Calculated results with some random noise added

Zr at a Hf site paired with a V_O vacancy in polar orthorhombic HfO2 was studied in approximate HSE06, where its position of the -1/-2 level above the VBM equals 5.91 eV.

Vanadium replacing Si next to antisite Si on the C sublattice in 4H-SiC was studied in approximate HSE06, where its transition level above valence band (0/-1) equals 2.06 eV.